Calculated results with some random noise added

Calculations on substitutional Y on the Hf site and Y on the Hf sublattice on neighbouring sites in monoclinic HfO2 with approximate HSE06 yield a binding energy of the neutral pair of 0.13 eV.
With approximate HSE06, we obtain for the nearest-neighbour configuration of a single H interstitial and one Ca atom in place of a host Ga atom in wurtzite GaN a thermodynamic +1/0 level above the valence band of 0.26 eV.